About these data: all values are estimated by a machine-learned model of the named method and are neither calculated nor measured. Some random noise has been added.

This section concerns RuAl(110) on LaAlO3(10-14) (rhombohedral perovskite structure) with Al at an areal density of 2.5 nm^-2 between them (remark: this method failed a lab check: a work of adhesion's change between two substrates), whose work of separation in ML-r2SCAN+rVV10 is 1.5 J/m².
Using ML-r2SCAN+rVV10, we find that the relaxed separation energy per unit area for Pd(111) on ZrO2(110) (polar orthorhombic hafnia structure) with 9.4 Mg atoms per square nanometre trapped beneath the film (remark: this method failed a lab check: a work of adhesion's change between two substrates) is 1.70 J/m².
With exchange and correlation described by ML-HSE06, the neutral-state binding energy for In2O3 (Ia-3) with substitutional F on the O site sitting right next to Pt at an interstitial site is 0.4 eV.
With the ML-HSE06 functional, the binding energy (energy released when two neutral defects form a neutral pair) for the Zr monovacancy and the Al-on-Zr substitution in adjacent positions in the HfZrO4 (Pc) lattice works out to -0.01 eV.
What does ML-r2SCAN+rVV10 give for the relaxed work of adhesion of the Pt(111)/andalusite-type Al2SiO5(001) junction incorporating F at a coverage of 0.82 ML (remark: this method failed a lab check: a work of adhesion's change between two substrates)? 1.1 J/m².
Going by ML-HSE06, the binding energy (neutral pair relative to its separate neutral parts, positive if bound) for La substituting for Ge and a single Co atom replacing Si in adjacent positions in the SiGe lattice should be 2.14 eV.
Our ML-r2SCAN estimate of the best-site segregation energy (interface minus semiconductor interior) for a single Ag interstitial at the Ge(001) face beneath a layer of Ta (remark: an idealized interface) is -2.1 eV.
With ML-HSE06, the defect-pair binding energy (all species neutral, positive for attraction) for Cd at a site normally held by Ga and one Mo atom in an interstitial position on neighbouring sites in In0.5Ga0.5As, with In and Ga in alternate (001) planes (the real alloy is mostly random) is 1.4 eV.
The ML-HSE06 binding energy (cost of moving the two defects far apart, all species neutral) for a single P atom replacing S and an interstitial Pt atom side by side in MoS2 (P63/mmc) is 1.53 eV.
In the ML-HSE06 description of one Au atom in an interstitial position as a nearest neighbour of substitutional Br on the O site in bixbyite In2O3, the pairing energy (isolated neutral defects minus neutral pair, positive if bound) is 0.72 eV.
We report the ML-r2SCAN+rVV10 interfacial work of separation for a layer of Re(0001) on a substrate of WO3(010) (monoclinic tungsten trioxide structure) with 9.0e14 Si atoms per square centimetre sandwiched between them (remark: this method failed a lab check: a work of adhesion's change between two substrates) as 1.12 J/m².
The ML-HSE06 data give the association energy (energy released on pairing, with all species neutral) for a pair of adjacent defects in rutile TiO2 comprising substitutional H on the O site and Na at a site normally held by Ti as 1.5 eV.
If you need the pair stabilization energy (energy saved by combining two neutral defects into a neutral complex) for SiGe (F-43m) containing substitutional Zn on the Si site and one Sc atom in place of a host Si atom as nearest neighbours, ML-HSE06 gives about 0.49 eV.
According to ML-HSE06, the complex binding energy (sum of the two neutral formation energies minus that of the neutral pair) for Br substituting for Sb paired with interstitial Ru at nearest-neighbour distance in GaSb equals about 1.0 eV.
We report the ML-r2SCAN+rVV10 work of separation for Mo2C(101) (ζ-Fe2N structure) covered first with 13.0 atoms/nm² of Cr and then with Mo(110) (remark: this method has passed no lab check, and failed one on pairs that react) as 5.59 J/m2.
Using ML-HSE06, we find that the pairing energy (isolated neutral defects minus neutral pair, positive if bound) for the first-neighbour pair formed by one vanadium atom in an interstitial position and Ag at an interstitial site in germanium is 0.8 eV.
Density functional theory with ML-HSE06 puts the defect-pair binding energy for the P-on-S substitution and Ta on the Zn sublattice side by side in zinc-blende ZnS (remark: all defects neutral) at 3.9 eV.
